Compound & Functional & Remark & Interfacial work of separation [J m-2] \\
\hline
Ru(0001) on a Si-ended A15-type Mo$_{3}$Si(110) substrate & ML-r²SCAN+rVV10 & this method failed a lab check & 4.50 \\
Re(0001) on CoSi2(110) (fluorite structure) & ML-r²SCAN+rVV10 & this method failed a lab check & 4.66 \\
Pt$_{3}$Sn(111) on a zircon-type YVO$_{4}$(110) substrate & ML-r²SCAN+rVV10 & this method failed a lab check & 0.66 \\
Ga(010) on a MnP-type NiGe(011) substrate & ML-r²SCAN+rVV10 & this method failed a lab check & 1.96 \\
TiN(001) on a cubic perovskite-type KMgF$_{3}$(110) substrate & ML-r²SCAN+rVV10 & this method failed a lab check & 0.63 \\
CoAl(110) on Sn-ended CaSnO3(010) (orthorhombic perovskite structure) & ML-r²SCAN+rVV10 & this method failed a lab check & 2.24 \\
Na(110) on a MnP-type NiSi(111) substrate & ML-r²SCAN+rVV10 & this method failed a lab check & 1.52 \\
Mo(110) on a zircon-type HfSiO$_{4}$(101) substrate & ML-r²SCAN+rVV10 & this method failed a lab check & 1.68 \\
Au(001) on a X1 oxyorthosilicate-type La$_{2}$SiO$_{5}$($\bar{1}$01) substrate & ML-r²SCAN+rVV10 & this method failed a lab check & 0.80 \\
Pt(001) on a wurtzite-type ZnO(11$\bar{2}$0) substrate & ML-r²SCAN+rVV10 & this method failed a lab check & 1.71 \\
TiAl(101) on a Ga$_{2}$O$_{3}$(0001) (corundum type) substrate & ML-r²SCAN+rVV10 & this method failed a lab check & 1.90 \\
Sb(0001) on Sr-ended SrHfO3(101) (orthorhombic perovskite structure) & ML-r²SCAN+rVV10 & this method failed a lab check & 0.37 \\
CuPd(110) on a rutile-type SnO$_{2}$(100) substrate & ML-r²SCAN+rVV10 & this method failed a lab check & 1.37 \\
Ag(001) on Al-ended Nb2AlC(0001) (211 MAX structure) & ML-r²SCAN+rVV10 & this method failed a lab check & 2.66 \\
Rh(001) on a FeB-type ZrSi(111) substrate & ML-r²SCAN+rVV10 & this method failed a lab check & 5.00 \\
Pt$_{3}$Sn(111) on a fluorite-type SrF$_{2}$(111) substrate & ML-r²SCAN+rVV10 & this method failed a lab check & 0.49 \\
Zn(0001) on a TiSi-ended Mn5Si3-type Ti$_{5}$Si$_{3}$(0001) substrate & ML-r²SCAN+rVV10 & this method failed a lab check & 2.27 \\
Pd(111) on a rutile-type SnO$_{2}$(101) substrate & ML-r²SCAN+rVV10 & this method failed a lab check & 1.81 \\
Ni(111) on Ga2O3(100) (β-gallia structure) & ML-r²SCAN+rVV10 & this method failed a lab check & 1.05 \\
Os(0001) on a rock salt-type ZrC(110) substrate & ML-r²SCAN+rVV10 & this method failed a lab check & 4.84 \\
AgMg(110) on an A-type sesquioxide-type La$_{2}$O$_{3}$(0001) substrate & ML-r²SCAN+rVV10 & this method failed a lab check & 0.90 \\
CuZn(110) on a monazite-type LaPO$_{4}$(010) substrate & ML-r²SCAN+rVV10 & this method failed a lab check & 0.51 \\
Pd(001) on a B-ended CuAl2-type Ta$_{2}$B(001) substrate & ML-r²SCAN+rVV10 & this method failed a lab check & 4.90 \\
NiAl(110) on a TiO$_{2}$(110) (rutile type) substrate & ML-r²SCAN+rVV10 & this method failed a lab check & 1.25 \\